Estimates for ideal, clean interfaces

ML-predicted r²SCAN+rVV10 gives the cubic TbMg(110)/triclinic CaGe₂O₅(101̄) interface (remark: this method failed a lab check: work of separation) a W_sep of 3.5 J/m^2. ML-predicted r²SCAN+rVV10 predicts that the cubic HfC(100)/tetragonal Ga₂Te₅(100) interface (remark: this method failed a lab check: work of separation) has a W_sep of 0.6 J/m^2. ML-predicted r²SCAN+rVV10 gives the tetragonal V₈N(100)/hexagonal Lu(101̄0) interface a W_sep of 3.7 J/m^2. ML-predicted r²SCAN+rVV10 predicts that the orthorhombic Nb₃B₄(001)/rhombohedral B₆As(0001) interface (remark: this method failed a lab check: work of separation) has a W_sep of 3.9 J/m^2. ML-predicted r²SCAN+rVV10 predicts that Im-3m W(111) on Cmcm ScSi(010) has a W_sep of 3.6 J/m^2. ML-predicted r²SCAN+rVV10 predicts that the hexagonal Co(0001)/orthorhombic SrZnO₂(001) interface (remark: this method failed a lab check: work of separation) has a W_sep of 1.7 J/m^2. ML-predicted r²SCAN+rVV10 predicts that the cubic InTe(100)/orthorhombic Ti₉Se₂(010) interface has a W_sep of 1.4 J/m^2. ML-predicted r²SCAN+rVV10 gives the cubic Cu₃Au(110)/cubic InAs(110) interface (remark: this method failed a lab check: work of separation) a W_sep of 1.5 J/m^2. ML-predicted r²SCAN+rVV10 predicts that the rhombohedral Bi(0001)/cubic YPd₃(111) interface has a W_sep of 1.4 J/m^2. ML-predicted r²SCAN+rVV10 gives the hexagonal Nb₃S₄(112̄0)/cubic MgAg(100) interface a W_sep of 1.2 J/m^2. ML-predicted r²SCAN+rVV10 predicts that Cd(0001) on PbWO4(101) (scheelite structure) (remark: this method failed a lab check: a work of adhesion's change between two substrates) has a W_sep of 0.4 J/m^2. ML-predicted r²SCAN+rVV10 predicts that the tetragonal Mo₃B₂(201)/rhombohedral Ba₂BiSbO₆(112̄0) interface (remark: this method failed a lab check: work of separation) has a W_sep of 2.1 J/m^2. ML-predicted r²SCAN+rVV10 predicts that the tetragonal PaAs₂(001)/rhombohedral Pd₂₀Te₇(011̄2) interface has a W_sep of 1.8 J/m^2. ML-predicted r²SCAN+rVV10 predicts that the cubic NbIr₃(110)/cubic NaCl(110) interface (remark: this method failed a lab check: work of separation) has a W_sep of 1.2 J/m^2. ML-predicted r²SCAN+rVV10 gives P-3m1 Ag2F(10-10) on Ima2 Ba2In2O5(100) (remark: this method failed a lab check: work of separation) a W_sep of 1.9 J/m^2. ML-predicted r²SCAN+rVV10 gives the cubic HoHg(111)/rhombohedral PdCoO₂(0001) interface a W_sep of 4.7 J/m^2. ML-predicted r²SCAN+rVV10 gives P63/mmc RhTe(10-11) on Pnma Ca2SiO4(100) (remark: this method failed a lab check: work of separation) a W_sep of 0.6 J/m^2. ML-predicted r²SCAN+rVV10 predicts that the trigonal SnSe₂(0001)/rhombohedral GeTe(112̄0) interface has a W_sep of 0.3 J/m^2. ML-predicted r²SCAN+rVV10 predicts that the cubic Co₂FeAl(110)/tetragonal SrNb₄O₆(001) interface has a W_sep of 1.6 J/m^2. ML-predicted r²SCAN+rVV10 predicts that Pnma NiSi(011) on P21/c Ba3P14(010) (remark: this method failed a lab check: work of separation) has a W_sep of 1 J/m^2. ML-predicted r²SCAN+rVV10 gives the cubic BaSnO₃(110)/cubic YN(100) interface a W_sep of 1.3 J/m^2. ML-predicted r²SCAN+rVV10 gives the Ce(001)/ZrSi(210) (FeB structure) interface (remark: this method has passed no lab check, and failed one on pairs that react) a W_sep of 2.3 J/m^2. ML-predicted r²SCAN+rVV10 predicts that the tetragonal Pt₃Ge(101)/rhombohedral B₁₃C₂(0001) interface has a W_sep of 4.2 J/m^2. ML-predicted r²SCAN+rVV10 gives P-3m1 Ac2O3(0001) on P63/mmc MoTe2(0001) a W_sep of 0.6 J/m^2. ML-predicted r²SCAN+rVV10 predicts that the Ag(001)/Li₃PO₄(110) (lithiophosphate structure) interface (remark: this method failed a lab check: a work of adhesion's change between two substrates) has a W_sep of 0.4 J/m^2. ML-predicted r²SCAN+rVV10 predicts that the orthorhombic Ni₂Ge(100)/hexagonal Tm(101̄1) interface has a W_sep of 3.6 J/m^2. ML-predicted r²SCAN+rVV10 predicts that P6/mmm VB2(10-11) on P63/mmc BN(0001) (remark: this method failed a lab check: work of separation) has a W_sep of 0.4 J/m^2. ML-predicted r²SCAN+rVV10 gives the tetragonal PdS(001)/cubic RuTe₂(100) interface a W_sep of 1 J/m^2. ML-predicted r²SCAN+rVV10 gives the cubic InTe(100)/tetragonal NbRu(110) interface a W_sep of 2.2 J/m^2. ML-predicted r²SCAN+rVV10 gives the cubic Al(110)/orthorhombic LaYO₃(100) interface (remark: this method failed a lab check: work of separation) a W_sep of 1.4 J/m^2. ML-predicted r²SCAN+rVV10 gives the cubic Ag₂O(100)/trigonal CdAs₂O₆(101̄2) interface a W_sep of 1.7 J/m^2. ML-predicted r²SCAN+rVV10 gives the cubic Ag(111)/tetragonal CuBS₂(103) interface (remark: this method failed a lab check: work of separation) a W_sep of 0.9 J/m^2.